CuZn(110) on LaGaO3(120) (orthorhombic perovskite structure) by ML-r2SCAN+rVV10 (remark: this method failed a lab check) → separation work 1.01 J m-2
W(110) on LiF(110) (rock salt structure) by ML-r2SCAN+rVV10 (remark: this method failed a lab check) → separation work 0.70 J m-2
B-terminated ZrB2 (0001) (aluminium diboride type)/Pb (001) interface by ML-r2SCAN+rVV10 (remark: this method failed a lab check) → separation work 2.16 J m-2
Cu3Au(111) on Ta2C(01−11) (anti-CdI2 structure) by ML-r2SCAN+rVV10 (remark: this method failed a lab check) → separation work 3.22 J m-2
TiO2 (110) (brookite structure)/Ru (0001) interface by ML-r2SCAN+rVV10 (remark: this method failed a lab check) → separation work 1.41 J m-2
LaScO3 (001) (orthorhombic perovskite type)/Ga (010) interface by ML-r2SCAN+rVV10 (remark: this method failed a lab check) → separation work 1.13 J m-2
Bi(0001) on B-ended TiB2(0001) (aluminium diboride structure) by ML-r2SCAN+rVV10 (remark: this method failed a lab check) → separation work 1.45 J m-2
Ta(110) on YOF(0001) (rhombohedral oxyfluoride structure) by ML-r2SCAN+rVV10 (remark: this method failed a lab check) → separation work 0.60 J m-2